W<sub>3</sub>B<sub>2</sub> (P4/mbm), (201) surface by an ML model of the study of adsorption in HSE06+D4 (starting from r²SCAN's structures) → O adsorption energy (HSE06+D4) -1.5 eV
U2Ru12Si7 (P-6), (11-20) surface by ML-RPBE → ΔE_OH* (RPBE) -1.1 eV
Ir<sub>3</sub>Zr<sub>5</sub>La<sub>2</sub> (Cmc2<sub>1</sub>), (010) surface by ML-DFT (r2SCAN) → ΔE_OH* (r2SCAN) -2.5 eV
Zr8S15 (Amm2), (111) surface by ML-RPBE → oxygen adsorption energy calculated with the RPBE functional -0.2 eV
Sn<sub>2</sub>MnO<sub>3</sub> (P2<sub>1</sub>3), (100) surface by an ML model of the study of adsorption in HSE06 (starting from r²SCAN+rVV10's structures) → CO adsorption energy (HSE06) -0.1 eV
AlZn<sub>2</sub>Ni<sub>20</sub>B<sub>6</sub> (Fm-3m), (111) surface by an ML model of the study of adsorption in HSE06+D4 (starting from r²SCAN's structures) → Cl adsorption energy (HSE06+D4) -1.7 eV
W<sub>5</sub>Ge<sub>3</sub> (I4/mcm), (301) surface by ML-BEEF-vdW, on RPBE's structures → H adsorption energy (BEEF-vdW) -0.7 eV
Cu<sub>3</sub>O<sub>5</sub>Ti (P2<sub>1</sub>/c), (100) surface by ML-DFT (r2SCAN) → ΔE_CH<sub>3</sub>* (r2SCAN) 0.1 eV
RbReF6 (R-3m), (10-11) surface by ML-RPBE → hydrogen adsorption energy calculated with the RPBE functional 0.0 eV
In<sub>2</sub>Au<sub>3</sub>Pd<sub>3</sub> (Pmmm), (131) surface by ML-DFT (r2SCAN) → ΔE_OH* (r2SCAN) 0.3 eV
Al<sub>3</sub>Ti<sub>2</sub>Sc<sub>4</sub> (I4/mcm), (001) surface by an ML model of the study of adsorption in HSE06+D4 (starting from r²SCAN+rVV10's structures) → E<sub>ads</sub> of CO (HSE06+D4) -3.6 eV
Co<sub>6</sub>Ta<sub>6</sub>Si (P6<sub>3</sub>/mmc), (30-31) surface by ML-RPBE → oxygen adsorption energy calculated with the RPBE functional -2.2 eV
Al5N4 (I-4), (312) surface by an ML model of the study of adsorption in HSE06 (starting from r²SCAN's structures) → ΔE_H* (HSE06) -0.9 eV
Sn<sub>3</sub>Pd<sub>5</sub> (Cmmm), (130) surface by ML-RPBE → hydrogen adsorption energy calculated with the RPBE functional -0.1 eV
Ta<sub>2</sub>ON<sub>2</sub> (Imm2), (132) surface by ML-RPBE → nitrogen adsorption energy calculated with the RPBE functional -0.6 eV
Mg<sub>3</sub>Sr<sub>2</sub> (Fdd2), (110) surface by ML-DFT (r2SCAN) → ΔE_H* (r2SCAN) -0.7 eV
Pd<sub>2</sub>GeAl (Fm-3m), (110) surface by ML-RPBE → nitrogen adsorption energy calculated with the RPBE functional 0.8 eV
Ga<sub>8</sub>Li<sub>3</sub>Pt (Pm-3m), (111) surface by ML-RPBE → carbon adsorption energy calculated with the RPBE functional 3.7 eV
V<sub>5</sub>As<sub>4</sub> (I4/m), (110) surface by an ML model of the study of adsorption in HSE06 (starting from r²SCAN's structures) → ΔE_S* (HSE06) -0.7 eV
NiZr<sub>2</sub>Sb (P2<sub>1</sub>/m), (001) surface by ML-BEEF-vdW, on RPBE's structures → N adsorption energy (BEEF-vdW) -1.6 eV
Sc2US (Pnma), (111) surface by an ML model of the study of adsorption in HSE06+D4 (starting from r²SCAN's structures) → O adsorption energy (HSE06+D4) -3.6 eV
AlNiSi (P4/mbm), (110) surface by ML-RPBE → ΔE_CO* (RPBE) -1.0 eV
Hf3Al2C (P4132), (110) surface by an ML model of the study of adsorption in HSE06+D4 (starting from r²SCAN's structures) → E<sub>ads</sub> of OH (HSE06+D4) -2.6 eV
PbHfO<sub>4</sub> (Cmmm), (100) surface by an ML model of the study of adsorption in HSE06 (starting from r²SCAN's structures) → CO adsorption energy (HSE06) -0.7 eV
Y<sub>4</sub>SrSb<sub>28</sub>S<sub>27</sub> (P2/m), (101) surface by ML-RPBE → hydrogen adsorption energy calculated with the RPBE functional 0.1 eV
Ir<sub>2</sub>Ti<sub>6</sub>C (P4/mmm), (001) surface by ML-DFT (r2SCAN) → ΔE_OOH* (r2SCAN) 1.6 eV
Ga<sub>4</sub>Pt<sub>4</sub>Sc<sub>3</sub> (Fmmm), (011) surface by ML-BEEF-vdW, on RPBE's structures → H adsorption energy (BEEF-vdW) -0.4 eV
Pd<sub>8</sub>In<sub>40</sub>Sc<sub>7</sub>Hf (P2<sub>1</sub>/m), (001) surface by ML-RPBE → nitrogen adsorption energy calculated with the RPBE functional 0.2 eV
Zn<sub>2</sub>RuMg<sub>8</sub> (C2/m), (11-2) surface by ML-RPBE → nitrogen adsorption energy calculated with the RPBE functional -0.4 eV
PtRu<sub>3</sub>Y<sub>4</sub> (Pmmm), (010) surface by an ML model of the study of adsorption in HSE06+D4 (starting from r²SCAN's structures) → S adsorption energy (HSE06+D4) -3.4 eV
Ti5Ni5Cu2Zn8 (P2/c), (010) surface by an ML model of the study of adsorption in HSE06+D4 (starting from r²SCAN's structures) → Cl adsorption energy (HSE06+D4) -2.4 eV
Ti<sub>5</sub>TeC<sub>6</sub> (C2/m), (10-1) surface by an ML model of the study of adsorption in HSE06 (starting from r²SCAN's structures) → OH adsorption energy (HSE06) -0.2 eV